Machine-learning estimates, not calculations

Pnma ZrGe(001) on Fm-3m Rb2PtCl6(111) | surrogate r²SCAN+rVV10 (remark: this method failed a lab check: work of separation) | work of separation 0.92 J m⁻²
Cmcm CaSO4(001) on Immm Na2PtO2(011) | surrogate r²SCAN+rVV10 | work of separation 0.46 J m⁻²
Ag₃PS₄(010) on La₃TaO₇(110) | surrogate r²SCAN+rVV10 | work of separation 0.81 J m⁻²
β-W(110) on Ba₃SiO₅(001) | surrogate r²SCAN+rVV10 (remark: this method failed a lab check: work of separation) | work of separation 1.47 J m⁻²